# Output of a DFT surrogate

When the InAlAs₂ (110)/Hf₂Ga₃ interface is calculated with ML-r2SCAN with HSE06 band edges (remark: this method failed a lab check), the electron barrier height is 0.45 eV.
When trigonal CCl₂LaLu (space group P3m1, No. 156) is calculated with ML-r2SCAN+rVV10, the CBM effective mass is 0.55 m_0.
We ran ML-r²SCAN on tetragonal Mo₁₀PSi₅ (space group I422, No. 97) and found that its predicted band-gap energy is 0.00 eV.
We ran an ML model of a dielectric-dependent hybrid + SOC on the Na₀.₅Ag₀.₅NbO₃/LaGa₀.₅In₀.₅O₃ interface on a (001) SrGeO₃ substrate (remark: this method failed a lab check) and found that its valence band offset ΔEv (positive if lower in the second layer) is 0.84 eV.
We ran ML-r²SCAN on Zr4CoCu2Rh3 (space group P-3m1) and found that its plasma frequency ωp is 3.05 eV.
We ran ML-r²SCAN on tetragonal AuCa₆Fe (space group P4/mmm, No. 123) and found that its enthalpy of formation is -0.08 eV per atom.
When orthorhombic CsCuS₄Y₂ (space group Cmcm, No. 63) is calculated with ML-r²SCAN (remark: without LO-TO splitting), the top zone-centre optical mode is 336 cm^-1.
When melt-quenched amorphous Te-Si-Se (25 at.% Si and 9 at.% Se, balance Te) is calculated with ML-r2SCAN+rVV10 (remark: a learned potential made the glass), the Young's modulus E is 15.5 GPa.
We ran ML-r²SCAN on orthorhombic MnSiY₂ (space group Amm2, No. 38) and found that its intraband plasma energy at the r2SCAN level is 2.17 eV.
When the (001) surface of Li3Mg2Zn3B3S11 (space group Pm) is calculated with ML-r2SCAN+rVV10, the IP is 6.19 eV.
We ran ML-r2SCAN+rVV10 on amorphous Ta61Si30Hf9 oxide (remark: a learned potential made the glass) and found that its gravimetric density is 6.05 g/cm^3.
We ran ML-r²SCAN on rhombohedral AuMn₄N₄Nb₂ (space group R3m, No. 160) and found that its plasma frequency ωp is 2.18 eV.
When the In₀.₅Ga₀.₅As₀.₈₇₅Sb₀.₁₂₅/InAs interface on a (001) AlP₀.₀₆₂₅Sb₀.₉₃₇₅ substrate is calculated with ML-HSE06 + SOC (remark: this method failed a lab check), the conduction band offset ΔEc (positive if lower in the first layer) is -0.08 eV.
When the 6H-SiC (0001̄)/Ta₂Co interface is calculated with ML-r2SCAN with HSE06 band edges (remark: this method failed a lab check), the electron barrier height is 1.25 eV.
When orthorhombic At₂F₄Sr (space group Fddd, No. 70) is calculated with ML-PBE0, the static k value is 10.1.
We ran ML-r²SCAN on a (0001) slab of trigonal Mg₃Pt₂Zn₄ (space group P3̄m1, No. 164) and found that its surface energy is 0.96 J/m2.
When RhNiCl5 (space group P21/c) is calculated with ML-HSEsol, the predicted band-gap energy is 3.01 eV.
We ran ML-r²SCAN on monoclinic CaGe₃Tb (space group P2₁/m, No. 11) and found that its bulk elastic modulus is 63 GPa.
When triclinic Ca₃Ni₃Rh (space group P1̄, No. 2) is calculated with ML-r²SCAN, the enthalpy of formation is -0.18 eV per atom.
We ran ML-r2SCAN with HSE06 band edges on the c-BN (001)/Sc interface (remark: this method failed a lab check) and found that its electron barrier height is 3.22 eV.
When Mg and In on each other's sites in Mg3InS4 (space group Pm-3m) (charge: 0) is calculated with ML-r2SCAN+rVV10, the swap energy ΔE_swap for two nearby atoms is -0.48 eV.
When substitutional Ca on the Rb site (Ca(Rb)) in monoclinic Rb₂Se₅V (space group C2, No. 5) is calculated with ML-DD-RSH-CAM (remark: further charges may be stable), the E(0/-1) - E_VBM is 1.74 eV.
When the ZnO (0001̄)/Eu interface is calculated with ML-r²SCAN, the interfacial energy γ is -5.60 J/m2.
When an As (0001) contact to 1L PtS₂ is calculated with ML-r2SCAN+rVV10, the rigid work of separation is 0.28 J/m2.
We ran ML-r²SCAN on tetragonal HfLi₂Rb₂S₄ (space group I4̄2m, No. 121) and found that its high-frequency dielectric constant is 3.58.
We ran ML-r2SCAN+rVV10 on TaReTe₄ in bilayer form (remark: this method failed a lab check) and found that its work of adhesion (Wad) is 0.347 J/m2.
We ran ML-HSE06 on orthorhombic AgF₁₀Sr₂Zn₂ (space group Cmc2₁, No. 36) and found that its high-frequency dielectric constant is 2.46.
When amorphous Hf95Mg5 oxide is calculated with ML-r2SCAN+rVV10 (remark: a learned potential made the glass), the Young's modulus E is 151 GPa.
We ran ML-r2SCAN+rVV10 on the orthorhombic YCuS₂ (001)/triclinic HfZrO₄ (110) [baddeleyite (110)] interface (remark: this method failed a lab check) and found that its ideal work of separation (W_sep) is 0.96 J/m2.
We ran ML-HSE06, on the structure from r2SCAN on rhombohedral MnS₃Sn (space group R3̄, No. 148) and found that its electronic contribution to the relative permittivity at the HSE06 level is 8.2.
When the CdS₀.₃₁₂₅Se₀.₆₂₅Te₀.₀₆₂₅/AlAsSb (Sb content 87.5%) interface on a (001) GaAs substrate is calculated with ML-HSE06 + SOC (remark: this method failed a lab check), the conduction band offset ΔEc (positive if lower in the first layer) is 0.72 eV.
When a (1 1 0) slab of orthorhombic C₄GaNb₆ (space group Cmcm, No. 63) is calculated with ML-r²SCAN, the workfunction is 3.58 eV.